orthorhombic titanium nitride fluoride (TiNF) (Pmmn, orthorhombic) | ML-DFT (r2SCAN) | electron effective mass: 0.6 m₀
monoclinic RbUSe₂Cl (P2₁/m, monoclinic) | ML-r²SCAN+rVV10 | electron effective mass: 10 m₀